Formula	Symmetry	System	Method	Remark	E_form (E_F at midgap) [eV]
YOF	R-3m	Mg on Y's site, in the growth that favours it most	ML-r2SCAN with HSE06 band edges	further charges may be stable	0.6